Ca2Hg4Ge9O24 (space group P1) by ML-r²SCAN -> mean lattice thermal conductivity with one isotope of each element at 300 K by the Boltzmann equation in r2SCAN 1.17 W/(m K)
Ge$_4$P$_6$Sb$_2$SeTe$_3$ (space group C2), at 300 K by ML-r2SCAN+rVV10 -> isotopically pure lattice thermal conductivity 3.7 W/(m K)